Estimated by a model fitted to DFT

According to estimated r²SCAN+rVV10, yttrium monosilicide (111) on top of PdCoO2(0001) has a work of separation W_sep of 4.34 J/m².

At the estimated r²SCAN+rVV10 level, P4/mmm FeNi(101) on Fm-3m BaF2(110) (remark: this method failed a lab check: work of separation) shows a work of separation W_sep of 0.65 J/m².

At the estimated r²SCAN+rVV10 level, copper dialuminide (110) on top of lead sulfide (100) (remark: this method failed a lab check: work of separation) shows a work of separation W_sep of 1.04 J/m².

According to estimated r²SCAN+rVV10, Pm-3m LaB6(111) on I4/mcm Ta5Si3(101) has a work of separation W_sep of 3.03 J/m².

According to estimated r²SCAN+rVV10, Ag3Sn(100) on top of magnesium oxide (100) (remark: this method failed a lab check: work of separation) has a work of separation W_sep of 0.58 J/m².

At the estimated r²SCAN+rVV10 level, SrMg(100) on top of ilmenite-type calcium stannate (10-14) (remark: this method failed a lab check: work of separation) shows a work of separation W_sep of 2.06 J/m².

At the estimated r²SCAN+rVV10 level, Cmcm Hf3AlN(010) on P63/mmc Pm(0001) shows a work of separation W_sep of 2.83 J/m².

According to estimated r²SCAN+rVV10, ErMg(110) on top of BaAu2P4(001) (remark: this method failed a lab check: work of separation) has a work of separation W_sep of 2.62 J/m².

At the estimated r²SCAN+rVV10 level, iron trigallide (101) on top of Ba3P4(100) shows a work of separation W_sep of 1.7 J/m².

At the estimated r²SCAN+rVV10 level, Pm-3m YMg(111) on P3221 SiO2(10-10) (remark: this method failed a lab check: work of separation) shows a work of separation W_sep of 3.31 J/m².

According to estimated r²SCAN+rVV10, Fd-3m Bi2Ir2O7(111) on I4/mmm TiGa3(112) has a work of separation W_sep of 2.38 J/m².

According to estimated r²SCAN+rVV10, CuBSe2(110) on top of SrSi6N8(100) has a work of separation W_sep of 0.68 J/m².

At the estimated r²SCAN+rVV10 level, P-4m2 AlInP2(100) [zincblende (110)] on Pnma LaAsTe(001) shows a work of separation W_sep of 0.68 J/m².

According to estimated r²SCAN+rVV10, hexagonal carbon(0001) on top of copper gallium sulfide (101) (remark: this method failed a lab check: work of separation) has a work of separation W_sep of 0.29 J/m².

At the estimated r²SCAN+rVV10 level, Fdd2 Sr3P4(010) on P-3m1 La2O3(01-11) shows a work of separation W_sep of 0.77 J/m².

According to estimated r²SCAN+rVV10, osmium(0001) on top of LaPb3(110) has a work of separation W_sep of 2.62 J/m².

At the estimated r²SCAN+rVV10 level, tantalum disilicide (0001) on top of ilmenite-type calcium stannate (0001) (remark: this method failed a lab check: work of separation) shows a work of separation W_sep of 0.76 J/m².

At the estimated r²SCAN+rVV10 level, pentatitanium trisilicide (10-11) on top of Ta3S2(010) shows a work of separation W_sep of 1.84 J/m².

At the estimated r²SCAN+rVV10 level, platinum(110) on top of HgCdTe2(112) [zincblende (110)] (remark: this method failed a lab check: work of separation) shows a work of separation W_sep of 2.21 J/m².

According to estimated r²SCAN+rVV10, I4/mmm MoSi2(110) on Fm-3m SrF2(110) (remark: this method failed a lab check: work of separation) has a work of separation W_sep of 0.7 J/m².

At the estimated r²SCAN+rVV10 level, P4mm BaTiO3(100) on Fm-3m NaI(100) shows a work of separation W_sep of 0.43 J/m².

According to estimated r²SCAN+rVV10, P-6m2 WN(10-10) on Fm-3m LiCl(100) (remark: this method failed a lab check: work of separation) has a work of separation W_sep of 0.27 J/m².

At the estimated r²SCAN+rVV10 level, barium molybdate (101) on top of strontium peroxide (001) shows a work of separation W_sep of 0.5 J/m².

At the estimated r²SCAN+rVV10 level, Pm-3m CuAu3(110) on I-42m Cu2WS4(001) (remark: this method failed a lab check: work of separation) shows a work of separation W_sep of 0.93 J/m².

According to estimated r²SCAN+rVV10, PtCoO2(01-12) on top of indium phosphide (110) (remark: this method failed a lab check: work of separation) has a work of separation W_sep of 1.48 J/m².

At the estimated r²SCAN+rVV10 level, LaMg3(110) on top of tungsten carbide (10-10) shows a work of separation W_sep of 3.25 J/m².

At the estimated r²SCAN+rVV10 level, potassium lutetium sulfide (0001) on top of Cu2CdSiSe4(010) shows a work of separation W_sep of 0.38 J/m².

At the estimated r²SCAN+rVV10 level, P63/mmc Ho(0001) on R-3m Al4C3(0001) (remark: this method failed a lab check: work of separation) shows a work of separation W_sep of 1.82 J/m².

According to estimated r²SCAN+rVV10, tantalum carbide (100) on top of Pd3Sn(100) has a work of separation W_sep of 2.91 J/m².

According to estimated r²SCAN+rVV10, RbErS2(0001) on top of RbTbSe2(11-20) has a work of separation W_sep of 0.32 J/m².

According to estimated r²SCAN+rVV10, C2/m NbAs2(10-1) on R-3m Tl2O(0001) (remark: this method failed a lab check: work of separation) has a work of separation W_sep of 0.6 J/m².

At the estimated r²SCAN+rVV10 level, MgCu2(110) on top of indium phosphide (110) (remark: this method failed a lab check: work of separation) shows a work of separation W_sep of 1.97 J/m².